Surrogate-model predictions

Within ML-estimated HSE06, an extra, interstitial hydrogen atom paired with a lithium interstitial in zinc-blende InP (remark: shallow levels aren't counted) is found to have a ε(+2/0) referenced to the valence band edge of 0.82 eV.

Within surrogate HSE06, the F_O-In_Zr pair in HfZrO4 (Pc) (an ordered alloy) is found to have a binding energy of the complex formed via F_O(+1) + In_Zr(0) → F_O–In_Zr(+1) of 0.22 eV.